ML-r²SCAN predicts that a Ni₃Ca/amorphous SiO₂ stack (remark: a learned potential made the glass) has a unrelaxed work of separation of 1.77 J/m². an ML model of the study of adsorption in HSE06 (starting from r²SCAN's structures) predicts that cubic Ti₃VCo₂(3 1 1) (Fd-3m) has an adsorption energy of O by HSE06 of -3.34 eV.